Estimates for ideal, clean interfaces

cubic ScPt(110)/cubic PbSe(100) / surrogate r²SCAN+rVV10 (remark: this method failed a lab check: work of separation) / work of separation (WoS) 1.42 J/m^2
I4/mcm CoSn2(101) on P42/mnm RuO2(110) / surrogate r²SCAN+rVV10 / work of separation (WoS) 1.65 J/m^2
Rh(001) on TiC(110) (rock salt structure) / surrogate r²SCAN+rVV10 (remark: this method has passed no lab check, and failed one on pairs that react) / interfacial cleavage energy 5.37 J/m^2
tetragonal TeO2(101)/β-TeO3(10-11) / surrogate r²SCAN+rVV10 / work of separation (WoS) 1.12 J/m^2
TiAl3-type NbGa3(112)/tetragonal TiGa3(112) / surrogate r²SCAN+rVV10 / work of separation (WoS) 3.17 J/m^2
Pm-3m YZn(110) on Fm-3m Li2S(111) / surrogate r²SCAN+rVV10 (remark: this method failed a lab check: work of separation) / work of separation (WoS) 0.81 J/m^2
413 MAX phase AlTi4N3(0001)/orthorhombic Mo2C(010) / surrogate r²SCAN+rVV10 / work of separation (WoS) 5.08 J/m^2
Li(110)/TiO2-terminated SrTiO3(001) / surrogate r²SCAN+rVV10 (remark: this method failed a lab check: a work of adhesion's change between two substrates) / interfacial cleavage energy 2 J/m^2
P63/mmc Ti3SiC2(0001) on Immm Ti3B4(001) / surrogate r²SCAN+rVV10 / work of separation (WoS) 4.11 J/m^2
monoclinic Nb2Se(001)/tetragonal BaTe2(100) / surrogate r²SCAN+rVV10 (remark: this method failed a lab check: work of separation) / work of separation (WoS) 0.82 J/m^2
cubic NbC(100)/rhombohedral BaTiF6(11-20) / surrogate r²SCAN+rVV10 (remark: this method failed a lab check: work of separation) / work of separation (WoS) 0.61 J/m^2
face-centered cubic Al(110)/hexagonal La10Si8O3(10-10) / surrogate r²SCAN+rVV10 / work of separation (WoS) 1.7 J/m^2
C2/m Ga4GeO8(001) on R-3m TlBiS2(10-14) / surrogate r²SCAN+rVV10 / work of separation (WoS) 0.57 J/m^2
cubic CdTe(110)/half-Heusler YNiSb(110) / surrogate r²SCAN+rVV10 / work of separation (WoS) 1.6 J/m^2
rhombohedral Bi(01-12)/trigonal Sc2C(0001) / surrogate r²SCAN+rVV10 / work of separation (WoS) 2.3 J/m^2
orthorhombic YSi(010)/orthorhombic Y3Ge5(001) / surrogate r²SCAN+rVV10 / work of separation (WoS) 2.05 J/m^2
Cmce CoGe2(110) on P42/mnm GeO2(110) / surrogate r²SCAN+rVV10 (remark: this method failed a lab check: work of separation) / work of separation (WoS) 1.4 J/m^2
P4/mmm TiAl(101) on P63/mmc Ti(0001) / surrogate r²SCAN+rVV10 / work of separation (WoS) 4.38 J/m^2
Fm-3m YH2(111) on Cmc21 Ag2GeS3(100) / surrogate r²SCAN+rVV10 (remark: this method failed a lab check: work of separation) / work of separation (WoS) 1.4 J/m^2
cubic BeSe(110)/cubic NbRuSb(110) / surrogate r²SCAN+rVV10 / work of separation (WoS) 1.02 J/m^2
orthorhombic Bi2TeO6(010)/pyroxene-type BiGaO3(001) / surrogate r²SCAN+rVV10 / work of separation (WoS) 1.7 J/m^2
cubic RhSi(110)/β-Ta2N(0001) / surrogate r²SCAN+rVV10 / work of separation (WoS) 4.49 J/m^2
B3 AlSb(110)/cubic GaN(110) / surrogate r²SCAN+rVV10 / work of separation (WoS) 1.6 J/m^2
CsCl-type TiTc(100)/orthorhombic Cu3Ge(001) / surrogate r²SCAN+rVV10 / work of separation (WoS) 3.48 J/m^2